Surrogate-model predictions

[surrogate r2SCAN] SiC, S_C + V_C complex with charge -2, 3C: activation energy for migration = 4.19 eV